ML-DFT-r2SCAN gives orthorhombic TaTe4Zr (Cmmm) a lowest bulk plasmon energy of 18 eV.
ML-DFT-r2SCAN predicts that orthorhombic Au7Si4Y3 (Immm) has a lowest bulk plasmon energy of 14 eV.
ML-DFT-r2SCAN gives Ca2Pd2Y3 (C2/m) a lowest bulk plasmon energy of 11 eV.
ML-DFT-r2SCAN gives LaLuMgIn (F-43m) a lowest bulk plasmon energy of 12 eV.
ML-DFT-r2SCAN gives orthorhombic Ni2Sn2Sr (Fddd) a lowest bulk plasmon energy of 13 eV.
ML-DFT-r2SCAN predicts that tetragonal CuNi2Sn3Zr3 (P4/mbm) has a lowest bulk plasmon energy of 16 eV.
ML-DFT-r2SCAN gives orthorhombic CoHfNiY (C2221) a lowest bulk plasmon energy of 14 eV.
ML-DFT-r2SCAN gives orthorhombic C36Fe9Mo3Ti8V16 (Pmm2) a lowest bulk plasmon energy of 16 eV.
ML-DFT-r2SCAN gives cubic FeMnRh2 (Fm-3m) a lowest bulk plasmon energy of 9 eV.
ML-r²SCAN+U gives orthorhombic MnO4Ru (Cmmm) a lowest bulk plasmon energy of 7 eV.
ML-DFT-r2SCAN gives tetragonal ordered In2Ge0.2Sn0.8 (I4/m) a lowest bulk plasmon energy of 12 eV.
ML-DFT-r2SCAN predicts that orthorhombic AuSr3 (Pnma) has a lowest bulk plasmon energy of 5 eV.
ML-DFT-r2SCAN predicts that Re3Fe2Si3 (P63/mcm) has a lowest bulk plasmon energy of 24 eV.
ML-DFT-r2SCAN predicts that orthorhombic InLaYZn (Amm2) has a lowest bulk plasmon energy of 12 eV.
ML-DFT-r2SCAN predicts that tetragonal AlIn2Zr (P4/mmm) has a lowest bulk plasmon energy of 14 eV.
ML-DFT-r2SCAN predicts that La3BC3 (P4/mmm) has a lowest bulk plasmon energy of 11 eV.
ML-DFT-r2SCAN predicts that MgSc3Bi3Mo (P3m1) has a lowest bulk plasmon energy of 15 eV.
ML-DFT-r2SCAN predicts that orthorhombic MgOZr6 (Amm2) has a lowest bulk plasmon energy of 15 eV.
ML-DFT-r2SCAN gives ErSc4Ge8 (I4/mmm) a lowest bulk plasmon energy of 16 eV.
ML-DFT-r2SCAN predicts that cubic Ga2La5Ru3 (I213) has a lowest bulk plasmon energy of 12 eV.
ML-DFT-r2SCAN gives tetragonal Ba16Cu8Ga32Pd21Pt3 (I4/mmm) a lowest bulk plasmon energy of 11 eV.
ML-DFT-r2SCAN predicts that tetragonal Ir4LaMg8 (I4/mmm) has a lowest bulk plasmon energy of 12 eV.
ML-DFT-r2SCAN predicts that tetragonal Ga2PdSc2 (P4/mbm) has a lowest bulk plasmon energy of 14 eV.
ML-DFT-r2SCAN predicts that Zr3Mo3H2N2 (P-3) has a lowest bulk plasmon energy of 16 eV.